Estimated by a model fitted to DFT

Formula	Functional	W_sep [J/m²]
SrZrN2(10-14) on a ZnAl2S4(100) substrate	ML-predicted r2SCAN+rVV10	1.08